{"compound": "Pb2Cd13 (110)", "space_group": "#2", "method": "ML-r2SCAN", "γ_surf [J/m²]": 0.42}
{"compound": "CuIr3Ca3 (010)", "space_group": "#63", "method": "ML-r2SCAN", "γ_surf [J/m²]": 0.94}